Surrogate-model predictions

Calculations on a cubic LuIr2(111)/tetragonal CdZnTe2(001) [zincblende (100)] junction with surrogate r2SCAN+rVV10 (remark: this method failed a lab check: work of separation) yield a work of separation of 1.94 J/m².
Calculations on a cubic HoHg(110)/cubic Bi12SiO20(110) junction with surrogate r2SCAN+rVV10 (remark: this method failed a lab check: work of separation) yield a work of separation of 2.64 J/m².
Calculations on a hexagonal TaB2(0001)/TiSi2(001) (Fddd) junction with surrogate r2SCAN+rVV10 yield a work of separation of 4.9 J/m².
Calculations on a hexagonal Ru(0001)/cubic CoAl(110) junction with surrogate r2SCAN+rVV10 yield a work of separation of 5.02 J/m².